Machine-learning estimates for known or invented materials (not calculations)

Task: estimate the ML-HSE06 + spin-orbit coupling result for AlAs1−xPx (x = 0.125)/AlAs1−xSbx (x = 0.125) on a (001) InP substrate (remark: this method failed a lab check).
Answer: CBO (second layer relative to the first layer) 0.11 eV

Task: estimate the ML-r²SCAN+U result for Ba2Mn3O12Rb2Sb [P-3m1].
Answer: G-modulus 27.5 GPa

Q: What does ML-r²SCAN+rVV10 give for Pnma Cr3C(011) on P6/mmm NbAu2(11-20) (remark: this method failed a lab check)?
A: The work of separation (WoS) is 4.55 J m-2.

Q: What does ML-r2SCAN give for AlF3O3RbTa(011) [I212121]?
A: The ionization energy is 6.39 eV.

Task: estimate the ML-r²SCAN with HSE06 band edges result for Mg on Li's site in Li3MgNbO5 [P-1] (in the growth that favours it most) (remark: further charges may be stable).
Answer: formation energy with the Fermi level at midgap -1.26 eV

Q: What does ML-r2SCAN give for PS2SbSe [P21/c]?
A: The predicted E_g is 1.87 eV.

Q: What does ML-r2SCAN give for Ti3Cu4AgGe3F25 [Cmce]?
A: The high-frequency relative permittivity is 3.72.

Task: estimate the ML-HSE06 result for melt-quenched amorphous Si0.41Al0.33Ta0.26O1.15N0.54 (remark: a learned potential made the glass).
Answer: predicted E_gap (incl. tail states) 3.60 eV

Q: What does ML-r²SCAN with HSE06 band edges give for a S(As) center in AsB6 [R-3m] (remark: further charges may be stable)?
A: The transition level ε(0/+1) measured from the VBM is 2.04 eV.

Task: estimate the ML-r²SCAN with hybrid band edges result for a film of a-Nb0.6Si0.4O2.3 on Si (remark: a learned potential made the glass; this method failed a lab check).
Answer: CBO (insulator relative to the semiconductor) 0.49 eV

Task: estimate the ML-HSEsol result for Tl2SeI4 [I4/mmm] (remark: without LO-TO splitting).
Answer: top zone-centre optical mode 171 1/cm

Q: What does ML-r2SCAN give for Au3Y on amorphous HfO2 with 7 O/nm² between them (remark: a learned potential made the glass)?
A: The W_sep (unrelaxed) is 3.96 J m-2.

Q: What does ML-HSE06 give for a Cd(Te) center in O7SeTe2 [Pmn21] (remark: further charges may be stable)?
A: The acceptor ionization energy (−1/0) is 0.98 eV.

Task: estimate the ML-HSE06 + spin-orbit coupling result for CdS1−xTex (x = 0.9375)/Hg0.5Mg0.5Se0.125Te0.875 on a (001) CdTe substrate (remark: this method failed a lab check).
Answer: CBO (second layer relative to the first layer) -0.16 eV

Task: estimate the ML-r2SCAN result for AgAlO4Zn2 [I-42m].
Answer: high-frequency relative permittivity 4.15

Q: What does ML-r²SCAN with HSE06's shift give for amorphous Ta95Pb5 oxide (remark: a learned potential made the glass; this method failed a lab check)?
A: The predicted Tauc band gap is 4.58 eV.

Task: estimate the ML-r²SCAN+rVV10 with HSE06 band edges result for ZnAl2O4(100) covered by RuAl(100) (remark: this method failed a lab check).
Answer: Φ_Bn 2.57 eV

Q: What does ML-r2SCAN give for a-HfO2 with a W3Mn metal gate (remark: a learned potential made the glass)?
A: The W_sep (unrelaxed) is 2.99 J m-2.

Task: estimate the ML-r2SCAN result for Cs3NdO8P2(10-13) [P-3m1] (from the bulk band edges) (remark: 4f levels left out).
Answer: ionization energy 5.37 eV

Q: What does ML-r2SCAN give for a-Al2O3 with a Pb3Co metal gate, with 4.5 interfacial O atoms per nm² (remark: a learned potential made the glass; this method failed a lab check)?
A: The Φ_m,eff is 4.69 eV.

Q: What does ML-r2SCAN give for BiO4Tm [C2/c]?
A: The ε(0) is 20.1.

Q: What does ML-r2SCAN give for a-Co74Sr17P9 (at.%) (remark: a learned potential made the glass)?
A: The density (d) is 6.42 g/cm3.

Task: estimate the ML-r2SCAN result for a-HfSiO4 with a Sc3Sr metal gate (remark: a learned potential made the glass; this method failed a lab check).
Answer: Φ_m,eff 3.60 eV

Q: What does ML-r²SCAN and r²SCAN+rVV10 give for AsP3 [Cm]?
A: The high-frequency relative permittivity is 9.8.